Surrogate-model predictions

Compound, Space group, Case, Theory, Remark, Result
zinc-blende GaAs, -, Ga on As's site next to Na on Ga's site, estimated HSE06, shallow levels aren't counted, transition level for -1/-2 relative to the VBM 0.82 eV
"In0.5Ga0.5As, with In and Ga in alternate (001) planes (the real alloy is mostly random)", -, nearest-neighbor pair of Zn in place of one Ga atom and P at an In site, estimated HSE06, -, binding energy (positive if they attract) (Fermi level at mid-gap) 0.6 eV
HfSiO4, I41/amd, Mg on Hf's site next to interstitial H, ML-estimated HSE06, -, binding energy (positive if they attract) (Mg_Hf(-2) + H_i(+1) → Mg_Hf–H_i(-1)) 1.49 eV
Al2O3, C2/m, "S on interstitial sites carrying total charge +2, θ-phase", estimated r2SCAN, -, energy barrier for diffusion (excluding formation) 0.75 eV
α-quartz SiO2, -, niobium replacing a silicon atom next to an oxygen interstitial, ML-estimated HSE06, -, binding energy (positive if they attract) (between neutral defects) 2.94 eV
"crystalline InGaZnO4, with Ga and Zn ordered in rows", -, single Be atom replacing In next to Li occupying one Zn site, surrogate HSE06, -, binding energy associated with Be_In(+1) + Li_Zn(+1) → Be_In–Li_Zn(+2) 0.47 eV
tetragonal ZrO2, -, +2 state of Ca atom at an interstitial site, ML-predicted r2SCAN, -, activation energy for migration 2.08 eV
α-SnO, -, As_O-Zn_Sn pair, surrogate HSE06, -, binding energy of the pair in charge state 0 0.75 eV
wurtzite ZnO, P63mc, one F atom in place of a host O atom paired with Zn at a site normally held by O at nearest-neighbour distance, ML-estimated HSE06, -, binding energy for all-neutral constituents 0.34 eV
Si2N2O, Cmc21, substitutional P on the Si sublattice beside Cl substituting for N, surrogate HSE06, -, energy released by the reaction Cl_N(0) + P_Si(+1) → Cl_N–P_Si(+1) 1.67 eV
bulk 2H-WSe2, -, single Nb atom replacing W in the first coordination shell of Nb on the W sublattice, ML-HSE06, shallow levels aren't counted, transition level above valence band (-1/-2) 0.39 eV
"Hf0.5Zr0.5O2 in hafnia's polar orthorhombic form, with Hf and Zr in alternate (001) planes", -, interstitial Ar atoms in the 0 charge state, ML-r2SCAN, -, long-range migration barrier 1.5 eV